# ML estimates (not simulated directly)

ML-HSE06 with spin–orbit coupling run on Zn₀.₁₂₅Cd₀.₈₇₅S₀.₁₈₇₅Se₀.₅Te₀.₃₁₂₅/zinc selenide heterojunction, (110) orientation, at the in-plane lattice constant of InP (remark: this method failed a lab check) finished: electron barrier from the first layer into the second = 0.27 eV
ML-HSE06 with spin–orbit coupling run on MgZnO (Mg fraction 0.1875)/Mg₀.₃₁₂₅Cd₀.₂₅Zn₀.₄₃₇₅O heterojunction, (0001) orientation, at the in-plane lattice constant of In₀.₁₂₅Ga₀.₈₇₅N (remark: this method failed a lab check) finished: electron barrier from the first layer into the second = -0.42 eV
ML-HSE06 with spin–orbit coupling run on In0.4375Ga0.5625As/In0.5625Ga0.4375P0.5625Sb0.4375 on InAs(001) (remark: this method failed a lab check) finished: electron barrier from the first layer into the second = 0.47 eV
ML-HSE06 with spin–orbit coupling run on GaAs0.875P0.125/In0.0625Al0.9375As0.75P0.25 on Ge(110) (remark: this method failed a lab check) finished: electron barrier from the first layer into the second = 0.00 eV
ML-HSE06 with spin–orbit coupling run on In₀.₆₈₇₅Al₀.₁₂₅Ga₀.₁₈₇₅As₀.₈₇₅Sb₀.₁₂₅/In₀.₃₇₅Ga₀.₆₂₅As₀.₃₁₂₅Sb₀.₆₈₇₅ heterojunction, (001) orientation, at the in-plane lattice constant of In₀.₆₈₇₅Al₀.₃₁₂₅Sb (remark: this method failed a lab check) finished: electron barrier from the first layer into the second = 0.24 eV
ML-HSE06 with spin–orbit coupling run on GeSn (Sn fraction 0.0625)/SiGe (Ge fraction 0.25) heterojunction, (001) orientation, at the in-plane lattice constant of Si (remark: this method failed a lab check) finished: electron barrier from the first layer into the second = -0.26 eV
ML-HSE06 with spin–orbit coupling run on zinc selenide/ZnMgS (Zn fraction 0.4375) heterojunction, (110) orientation, at the in-plane lattice constant of GaAs (remark: this method failed a lab check) finished: electron barrier from the first layer into the second = 0.28 eV
ML-HSE06 with spin–orbit coupling run on AlAsSb (Sb fraction 0.9375)/indium arsenide heterojunction, (001) orientation, at the in-plane lattice constant of InP (remark: this method failed a lab check) finished: electron barrier from the first layer into the second = -1.07 eV
ML-HSE06 with spin–orbit coupling run on InAlP (In fraction 0.625)/Al₀.₆₂₅Ga₀.₃₇₅As₀.₅₆₂₅P₀.₄₃₇₅ heterojunction, (001) orientation, at the in-plane lattice constant of GaAs (remark: this method failed a lab check) finished: electron barrier from the first layer into the second = -0.17 eV
ML-HSE06 with spin–orbit coupling run on Al0.125Ga0.875Sb/In0.6875Ga0.3125As on InP(110) (remark: this method failed a lab check) finished: electron barrier from the first layer into the second = -0.77 eV
ML-HSE06 with spin–orbit coupling run on InP/InP0.6875Sb0.3125 on InAs(001) (remark: this method failed a lab check) finished: electron barrier from the first layer into the second = -0.06 eV
ML-HSE06 with spin–orbit coupling run on Al0.875Ga0.125As/AlAs0.625P0.375 on In0.4375Ga0.5625As(001) (remark: this method failed a lab check) finished: electron barrier from the first layer into the second = -0.23 eV